These calculated values have been blurred a little, so none is exact

crystal, space group, system, method, result
diamond cubic Si, Fd-3m, interstitial Li next to interstitial O, approximate HSE06, pair binding energy (> 0 is attractive) for neutral defects 0.13 eV
4H-carborundum, -, (P_Si + O_i) complex, approximate HSE06, pair binding energy (> 0 is attractive) for P_Si (q = +1) + O_i (q = 0) ⇌ (P_Si–O_i) (q = +1) 0.38 eV